Surrogate-model predictions

Within estimated HSE06 hybrid DFT, Te on C's site next to a vacancy of C in 4H-SiC (P63mc) is found to have a binding energy Eb (Te_C^0 + Va_C^0 → (Te_C–Va_C)^0, positive if bound) of 3.15 eV.
Va_Hf-P_O in monoclinic hafnium oxide (P21/c) was studied in ML-estimated HSE06 hybrid DFT, where its binding energy Eb (neutral defects, positive if bound) equals 7.14 eV.
Within estimated HSE06 hybrid DFT, Mn_i-La_Al in aluminum nitride (AlN) is found to have a binding energy Eb (neutral defects, positive if bound) of 0.31 eV.
Within estimated HSE06 hybrid DFT, a vanadium interstitial complexed with substitutional bismuth in silicon (Si) is found to have a binding energy Eb (Bi_Si^+ + vanadium_i^0 → (Bi_Si–vanadium_i)^+, positive if bound) of 0.25 eV.
Within ML-HSE06 hybrid DFT, Sc_Zn-Sc_In in IGZO (InGaZnO4) (P2/m) (chemically ordered alloy) is found to have a binding energy Eb (Sc_In^0 + Sc_Zn^+ → (Sc_In–Sc_Zn)^+, positive if bound) of 0.11 eV.
Within surrogate HSE06 hybrid DFT, Y_Al-As_O in alpha-alumina (R-3c) is found to have a binding energy Eb (As_O^5+ + Y_Al^0 → (As_O–Y_Al)^5+, positive if bound) of 1.15 eV.
Ni_i-C_O in cassiterite (tin dioxide) was studied in surrogate HSE06 hybrid DFT, where its binding energy Eb (C_O^5+ + Ni_i^2+ → (C_O–Ni_i)^7+, positive if bound) equals -2.67 eV.
Within ML-predicted HSE06 hybrid DFT, Ta_Ga-Sn_Ga in gallium arsenide (GaAs) is found to have a binding energy Eb (neutral defects, positive if bound) of 0.09 eV.
Re on Zr's site next to Sr on Hf's site in HfZrO4 (Pc) (an ordered alloy) was studied in estimated HSE06 hybrid DFT, where its binding energy Eb (neutral defects, positive if bound) equals 4.93 eV.
Se_N-Mn_Ga in gallium nitride (GaN) was studied in surrogate HSE06 hybrid DFT, where its binding energy Eb (neutral defects, positive if bound) equals 2.47 eV.
Ti_La-C_La in hexagonal lanthanum oxide (P-3m1) was studied in ML-predicted HSE06 hybrid DFT, where its binding energy Eb (C_La^+ + Ti_La^+ → (C_La–Ti_La)^2+, positive if bound) equals 0.68 eV.
Within ML-estimated HSE06 hybrid DFT, Cl_i-Va_Sn in alpha-tin monoxide (P4/nmm) is found to have a binding energy Eb (Va_Sn^2- + Cl_i^+ + h⁺ → (Va_Sn–Cl_i)^0, positive if bound) of 1.97 eV.